{"compound": "Ba2ScSnS5", "space_group": "Cmc21", "method": "ML-r2SCAN+rVV10", "Drude plasma energy ħΩ_p [eV]": 1.89}
{"compound": "Pu₄ON₃", "space_group": "R-3m", "method": "ML-DFT (r2SCAN)", "plasma energy ħω_p (r2SCAN) [eV]": 1.53}
{"compound": "U₃W₂NiCu₃", "space_group": "I4mm", "method": "ML-r2SCAN, from the Fermi surface", "average Drude plasma frequency [eV]": 2.34}
{"compound": "MoCr₂Al₈", "space_group": "C2/m", "method": "ML-DFT (r2SCAN)", "Drude plasma energy ħΩ_p [eV]": 1.56}
{"compound": "LaPtInRh₂", "space_group": "P2₁/m", "method": "ML-DFT (r2SCAN)", "Drude plasma energy ħΩ_p [eV]": 3.00}
{"compound": "Mg₃Al₂₄Pt₄Rh₂", "space_group": "Pc", "method": "ML-DFT (r2SCAN)", "Drude plasma energy ħΩ_p [eV]": 3.36}
{"compound": "Hf₂ReAl", "space_group": "P-3m1", "method": "ML-DFT (r2SCAN)", "plasma energy ħω_p (r2SCAN) [eV]": 3.25}
{"compound": "TiAl19ZnNi16Au3", "space_group": "P21/m", "method": "ML-DFT (r2SCAN)", "Drude plasma energy ħΩ_p [eV]": 4.23}
{"compound": "Cr₆CN", "space_group": "R-3", "method": "ML-DFT (r2SCAN)", "Drude plasma energy ħΩ_p [eV]": 1.61}
{"compound": "CoIr5", "space_group": "C2/m", "method": "ML-DFT (r2SCAN)", "Drude plasma energy ħΩ_p [eV]": 5.43}
{"compound": "La₃Au₂Sn₄", "space_group": "C2/m", "method": "ML-DFT (r2SCAN)", "Drude plasma energy ħΩ_p [eV]": 2.54}
{"compound": "Sr₃Ag₅Ga₆", "space_group": "Pmmn", "method": "ML-DFT (r2SCAN)", "Drude plasma energy ħΩ_p [eV]": 3.66}